Approximate values: calculated results with some random noise added.

For N on O's site next to interstitial H in InGaZnO4 (P2/m, an ordered alloy), approximate DFT-HSE06 gives the metastable Ec − ε(+4/+3) as about 2.4 eV.
The metastable donor ionization energy (+1/0) obtained with approximate DFT-HSE06 for Mg incorporated on the Al sublattice neighboring N incorporated on the O sublattice in rhombohedral perovskite LaAlO3 (remark: Mg_Al–N_O(+1) has rearranged away from the named sites; the host may rearrange around Mg_Al–N_O(+1); Mg_Al–N_O(0) is lower with its parts further apart) is 3.65 eV.
The approximate DFT-HSE06 value of the metastable Ec − ε(-1/-2) for N incorporated on the O sublattice neighboring N incorporated on the O sublattice in rhombohedral LaAlO3 (R-3c, no. 167) is 3.60 eV.
The metastable Ec − ε(0/-1) for interstitial H next to interstitial O in HfZrO4 (Pc, an ordered alloy), according to approximate DFT-HSE06, is 4.2 eV.
Here the metastable Ec − ε(0/-1) for Ga incorporated on the Zr sublattice neighboring Ga incorporated on the Zr sublattice in m-ZrO2 is given by approximate DFT-HSE06 as 3.34 eV.
The table lists the approximate DFT-HSE06 metastable Ec − ε(0/-1) for Ge incorporated on the Al sublattice neighboring Sc incorporated on the Al sublattice in AlN as about 1.65 eV.
For Y incorporated on the Zr sublattice neighboring the O vacancy in ordered Hf0.5Zr0.5O2 (Pc, no. 7, ordered alloy), the approximate DFT-HSE06 metastable Ec − ε(-2/-3) is 0.6 eV.
At the approximate DFT-HSE06 level, the metastable Ec − ε(+2/+1) for C incorporated on the O sublattice neighboring Zn incorporated on the Ga sublattice in β-Ga2O3 is about 1.5 eV.
